Machine-learning estimates, not calculations

| Crystal | System | Functional | Remark | (2−/3−) level's depth below the conduction band minimum [eV] |
|---|---|---|---|---|
| 4H-SiC | Au incorporated on the Si sublattice paired with Ti incorporated on the Si sublattice (AuSi–TiSi) | estimated DFT-HSE06 | shallow levels aren't counted | 0.34 |